formula	symmetry	functional	result
Zn2Pb3O8	P4332, No. 212	ML-r²SCAN	orientation-averaged linear expansion coefficient α(300 K) 6.4 ×10⁻⁶ K⁻¹
BiP	R3m, No. 160	ML-r2SCAN+rVV10, quasi-harmonic to first order	r2SCAN-calculated average linear thermal expansivity at T = 300 K 10.2 ×10⁻⁶ K⁻¹